Estimates for ideal, clean interfaces

cubic ScPdSb (100) covered by tetragonal AgLaOS (001) / ML-estimated r²SCAN+rVV10 / work of separation (WoS): 1.63 J/m^2